Estimates for ideal, clean interfaces

With ML-predicted r²SCAN+rVV10, we obtain for LaPd3(100)/Cr(110) a work of separation (WoS) of 3.9 J/m^2.
Calculations on Ti2GaC(0001)/OsAl2(001) with ML-predicted r²SCAN+rVV10 (remark: this method failed a lab check: work of separation) yield a work of separation (WoS) of 3.88 J/m^2.
Calculations on a Mo(110)/Al2SiO5(001) stack with ML-predicted r²SCAN+rVV10 (remark: this method failed a lab check: a work of adhesion's change between two substrates) yield an interfacial cleavage energy of 1.47 J/m^2.
With ML-predicted r²SCAN+rVV10, we obtain for AlTi4N3(0001)/Hf5Ge3(0001) a work of separation (WoS) of 4.1 J/m^2.
Calculations on Cmcm SnSe(010) on Pm-3m BaSnO3(100) with ML-predicted r²SCAN+rVV10 yield a work of separation (WoS) of 1.16 J/m^2.
Calculations on MgTiO3(10-14)/RbI(110) with ML-predicted r²SCAN+rVV10 yield a work of separation (WoS) of 0.59 J/m^2.
With ML-predicted r²SCAN+rVV10, we obtain for TaO2(110)/RbAgO(110) (remark: this method failed a lab check: work of separation) a work of separation (WoS) of 0.67 J/m^2.
Calculations on Ir3Si(110)/Bi2TeO6(010) with ML-predicted r²SCAN+rVV10 (remark: this method failed a lab check: work of separation) yield a work of separation (WoS) of 2.77 J/m^2.
Calculations on cubic ZrO2(110)/Pb3O4(100) with ML-predicted r²SCAN+rVV10 yield a work of separation (WoS) of 1.04 J/m^2.
Calculations on a Li(110)/Ta2Si(112) stack with ML-predicted r²SCAN+rVV10 (remark: this method has passed no lab check, and failed one on pairs that react) yield an interfacial cleavage energy of 2.12 J/m^2.
With ML-predicted r²SCAN+rVV10, we obtain for CuSe2(001)/YZn(100) a work of separation (WoS) of 4.53 J/m^2.
Calculations on ZrMo2(110)/ZrRh3(100) with ML-predicted r²SCAN+rVV10 yield a work of separation (WoS) of 5.26 J/m^2.
Calculations on Sn(101)/MgAu(100) with ML-predicted r²SCAN+rVV10 yield a work of separation (WoS) of 1.58 J/m^2.
Calculations on a Ga(010)/brookite-type TiO2(110) stack with ML-predicted r²SCAN+rVV10 (remark: this method failed a lab check: a work of adhesion's change between two substrates) yield an interfacial cleavage energy of 0.66 J/m^2.
Calculations on PtCoO2(01-12)/BaBiO3(10-1) with ML-predicted r²SCAN+rVV10 (remark: this method failed a lab check: work of separation) yield a work of separation (WoS) of 1.67 J/m^2.
With ML-predicted r²SCAN+rVV10, we obtain for TiTe2(0001)/ScPO4(100) (remark: this method failed a lab check: work of separation) a work of separation (WoS) of 0.23 J/m^2.
With ML-predicted r²SCAN+rVV10, we obtain for Zr3AlN(010)/Ca2SnO4(010) (remark: this method failed a lab check: work of separation) a work of separation (WoS) of 4.5 J/m^2.
With ML-predicted r²SCAN+rVV10, we obtain for a Ga(010)/Y2SiO5(001) stack (remark: this method failed a lab check: a work of adhesion's change between two substrates) an interfacial cleavage energy of 0.92 J/m^2.
Calculations on Im-3m V(110) on Pnma GeSe(100) with ML-predicted r²SCAN+rVV10 (remark: this method failed a lab check: work of separation) yield a work of separation (WoS) of 2.85 J/m^2.
Calculations on Pa-3 PdAs2(110) on Pm-3m BaZrO3(110) with ML-predicted r²SCAN+rVV10 (remark: this method failed a lab check: work of separation) yield a work of separation (WoS) of 1.2 J/m^2.
With ML-predicted r²SCAN+rVV10, we obtain for Ba2ZnN2(101)/Ga2AsP(100) [zincblende (110)] a work of separation (WoS) of 0.52 J/m^2.
With ML-predicted r²SCAN+rVV10, we obtain for body-centered cubic W(110)/BaWO4(001) (remark: this method failed a lab check: work of separation) a work of separation (WoS) of 1.25 J/m^2.
With ML-predicted r²SCAN+rVV10, we obtain for TaAs(103)/Mo2N(101) a work of separation (WoS) of 3.45 J/m^2.
With ML-predicted r²SCAN+rVV10, we obtain for CaGeN2(001)/CdCN2(11-20) a work of separation (WoS) of 1.47 J/m^2.
Calculations on Sn(101)/cubic GaN(110) with ML-predicted r²SCAN+rVV10 (remark: this method failed a lab check: work of separation) yield a work of separation (WoS) of 1.3 J/m^2.
Calculations on CaMg2As2(0001)/GaP(111)B with ML-predicted r²SCAN+rVV10 yield a work of separation (WoS) of 1.3 J/m^2.
With ML-predicted r²SCAN+rVV10, we obtain for CaZrO3(001)/trigonal Si3N4(10-10) a work of separation (WoS) of 4.01 J/m^2.
With ML-predicted r²SCAN+rVV10, we obtain for CuAu3(110)/GeS(100) (remark: this method failed a lab check: work of separation) a work of separation (WoS) of 1.11 J/m^2.
With ML-predicted r²SCAN+rVV10, we obtain for TiSe(10-10)/Pd7Se4(010) a work of separation (WoS) of 1.63 J/m^2.
With ML-predicted r²SCAN+rVV10, we obtain for ZrS(001)/PrHg(111) a work of separation (WoS) of 1.07 J/m^2.
With ML-predicted r²SCAN+rVV10, we obtain for YP(100)/NaHoS2(10-14) (remark: this method failed a lab check: work of separation) a work of separation (WoS) of 1.35 J/m^2.
With ML-predicted r²SCAN+rVV10, we obtain for V(110)/Na4OI2(001) (remark: this method failed a lab check: work of separation) a work of separation (WoS) of 0.49 J/m^2.